Estimates for ideal, clean interfaces

According to ML-r2SCAN+rVV10, P4/nmm PbBrF(001) on Pn-3m SiC2N4(100) has an ideal work of separation of 0.44 J m⁻².